Surrogate-model predictions

1. beta-Ga2O3 [C2/m], B occupying one Ga site directly beside Li substituting for Ga: ML-estimated HSE06 (remark: shallow levels aren't counted) thermodynamic charge transition level (+1/0) from the valence band 1.1 eV
2. theta-Al2O3, Ca_Al substitution next to a Hf_Al substitution: ML-HSE06 (remark: shallow levels aren't counted) transition level below conduction band (0/-1) 0.5 eV
3. low quartz (SiO2), Cu_i-O_i complex: ML-estimated HSE06 binding energy (positive if they attract) (Fermi level at the conduction band's bottom) -0.59 eV
4. diamond, 1NN complex of the B_C substitutional defect with I substituting for C: ML-predicted HSE06 binding energy of the pair in charge state +1 3.09 eV
5. HfO2 [Pca21], Ca_Hf substitutional defect immediately neighbouring one F atom in place of a host O atom: ML-predicted HSE06 Fermi-level-dependent binding energy at the host's own trapped hole's level 0.55 eV
6. w-AlN, O atom occupying a N site beside a Mn_Al substitution: ML-predicted HSE06 binding energy when E_F lies at the conduction band's bottom 0.43 eV
7. bixbyite Sc2O3, Ge at a site normally held by Sc and Li at a site normally held by Sc side by side: ML-HSE06 (remark: shallow levels aren't counted) -1/-3 level, VBM-referenced 4.44 eV
8. rhombohedral perovskite LaAlO3, Ta at a site normally held by La immediately neighbouring the W_La substitutional defect: surrogate HSE06 (remark: shallow levels aren't counted) 0/-1 ionization level above the VBM 4.63 eV